# Approximate values from a learned model (not calculations)

[an ML model of a dielectric-dependent hybrid + SOC] LaScO₃/KTaO₃ heterostructure, coherently strained to (001)-oriented LaGaO₃ (remark: this method failed a lab check): Ev(LaScO₃) - Ev(KTaO₃) = 0.3 eV
[ML-r²SCAN+rVV10 with HSE06 band edges] orthorhombic HgCd₂Te₃ (Cmc2₁), N-on-Te substitution (NTe) (remark: further charges may be stable): transition level ε(0/−1) measured from the VBM = 0.0 eV
[ML-DFT-r2SCAN] rhombohedral Sc₅CuTe₂Se₆ (R3), neutral Te monovacancy (VTe), Te-rich limit: defect formation energy = 3.0 eV
[ML-DD-RSH-CAM] tetragonal Ra₂CeO₄ (I4/mmm), Ce interstitial (Ceᵢ) (remark: further charges may be stable): transition level ε(+1/0) measured from the VBM = 4.6 eV
[ML-DFT-r2SCAN] Rh, Fe at infinite dilution: enthalpy of dissolution of the solute from its elemental form = -0.4 eV
[ML-r²SCAN+rVV10 with HSE06 band edges] CuAu(101) bonded to Sr-ended SrZrO₃(101): ΦBn = 2.3 eV
[ML-r²SCAN+rVV10] V₃B₄(001) (Immm)/RbLaSe₂(0001) (R3̄m) (remark: this method failed a lab check): interface separation energy = 0.2 J m-2
[ML-r²SCAN+rVV10] monoclinic Sr₂GaBr (P2₁/m): estimated energy band gap = 0.0 eV
[ML-r²SCAN+rVV10] monoclinic Ba₂Au₂ZrSe₅ (C2/m): ΔHf = -1.4 eV per atom
[an ML model of the study of adsorption in HSE06 (starting from r²SCAN's structures)] orthorhombic ordered Zr₂.₆₂₅Ti₀.₃₇₅NiAs₂(010) surface (Pnma): HSE06 adsorption energy of H = -1.2 eV
[ML-r²SCAN with HSE06 band edges] H-terminated diamond(111)/TaPt₂ interface (remark: this method failed a lab check): ΦBn = 4.7 eV
[ML-DFT-r2SCAN] largely disordered Sc₃Ni–amorphous ZrO₂ interface (remark: a learned potential made the glass): work of separation with slabs frozen at the interface geometry = 5.0 J m-2